compound, space group, functional, ε_inf
trigonal dicesium uranium hexachloride (Cs2UCl6), P-3m1, ML-r2SCAN+U+rVV10 and HSE06, 2.80